# Approximate values from a learned model for known or invented materials

With ML-DFT (r2SCAN), we obtain for La$_7$V$_2$Ga$_2$Cu$_4$ [C2/m, No. 12] an ε$_1$ at 633 nm of -4.6.
Calculations on K4Te3Mo3O20 [P1] with ML-r2SCAN+SOC yield a conduction-band spin splitting of 1.1 meV.